## Hf-terminated SrHfO3(010) with a Ca(001) overlayer
ML-r2SCAN+rVV10 results
remark: this method failed a lab check
separation work: 1.50 J m-2

## (H3O)Cl·5H2O in Pbcm
ML-r2SCAN+rVV10 results
hole mass: 11.9 m_e

## amorphous Al73Lu27 oxide
ML-r2SCAN+rVV10 results
remark: a learned potential made the glass
elastic modulus: 136 GPa

## Hf7Nb2Co3Ir4 in Pnn2, (100) surface
ML-PBEsol results
surface energy σ: 2.26 J m-2